Neural-network predictions (not calculations):

ML-r²SCAN+rVV10 with HSE06 band edges run on W(100) [Im-3m] deposited on trigonal GeO2(10-11) (remark: this method failed a lab check) finished: n-type SBH = 0.42 eV
ML-DFT-r2SCAN run on TiSi5N8 (space group P-6) finished: formation energy from the elements = -1.25 eV atom⁻¹
ML-DFT-r2SCAN run on LaNi2Ge2 (space group I4/mmm), (001) surface finished: surface energy = 1.33 J/m²
ML-DFT-r2SCAN run on Ti2N on AlN(0001) finished: interfacial energy = 1.45 J/m²
ML-DFT-r2SCAN run on VAgS3 (space group Pnma) finished: hole effective mass = 1.19 m0
ML-DFT-HSE06 run on K4Mo2O6S2·3H2O (space group C2/c) finished: estimated VBM–CBM gap = 4.46 eV
ML-DFT-HSE06 run on Fe3SrCsF12 (space group C2/c) finished: estimated VBM–CBM gap = 4.91 eV
ML-DFT-r2SCAN run on In3TiTa3Hf2Sr5O22 (space group P4/m) finished: rigidity modulus = 93 GPa
ML-DFT-r2SCAN run on Al-Zr-O-N glass (cation ratio Al:Zr = 77:23, N/(N+O) = 0.09) (remark: a learned potential made the glass) finished: static dielectric constant ε_0 = 12.2
ML-DFT-HSE06 run on strontium tetrafluoroborate (Sr(BF4)2) (space group C2/m), V_B (remark: further charges may be stable) finished: (0/−1) thermodynamic transition level above the valence band edge = 3.44 eV
ML-r²SCAN+rVV10 with HSE06 band edges run on I4/mmm Ca4Sb2O(001) on P21/c LaTaO4(001) finished: valence band offset of Ca4Sb2O with respect to LaTaO4 = 4.05 eV
ML-DFT-r2SCAN run on Cr3Ca on amorphous Al2O3 (remark: a learned potential made the glass) finished: work of separation with slabs frozen at the interface geometry = 2.43 J/m²
ML-DFT-r2SCAN run on amorphous SiO2/HfO2 with a mixed-oxide dipole layer (75% W, 25% Li) (remark: a learned potential made the glass; this method failed a lab check; the HfO2 is largely crystalline) finished: threshold voltage shift = -0.494 V
ML-DFT-r2SCAN run on Au (space group Fm-3m), dilute Zr solute finished: solution energy referenced to the solute's elemental chemical potential = -1.84 eV
ML-r²SCAN+rVV10 with HSE06 band edges run on Hf(0001) on Ti-ended PbTiO3(100) (tetragonal perovskite structure) finished: n-type SBH = 0.23 eV
ML-r²SCAN+U run on TaTi15O32 (space group P-4m2), neutral V_Ta, Ta-rich conditions finished: E_form = 3.70 eV